Task: estimate the ML-r²SCAN result for tetragonal Zn3Fr4H10 (#139).
Answer: electron effective mass m* 0.47 m0

Task: estimate the ML-r²SCAN result for Cu at infinite dilution in molybdenum.
Answer: heat of solution ΔH_sol from the pure element 1.12 eV

Q: What does ML-r2SCAN with HSE06's shift give for amorphous Hf61Cu39 oxide (remark: a learned potential made the glass; this method failed a lab check)?
A: The estimated Tauc bandgap Eg is 4.13 eV.

Q: What does ML-r²SCAN give for orthorhombic strontium orthogermanate (#70)?
A: The electronic dielectric constant is 3.03.

Q: What does ML-r²SCAN give for orthorhombic La2SiO4Te (#57) (at 300 K)?
A: The κ_lat without phonon-isotope scattering is 2.44 W/(m·K).

Task: estimate the ML-r²SCAN result for tetragonal AuPd2Ti2 (#127).
Answer: bare plasma frequency ωpl 3.21 eV

Task: estimate the ML-r2SCAN+rVV10 result for monoclinic Y4La3AcLi8Se16 (#10).
Answer: hole effective mass mh* 0.95 m0

Q: What does ML-HSE give for rhombohedral Ba2CaAs2O8 (#166)?
A: The electronic dielectric constant is 3.16.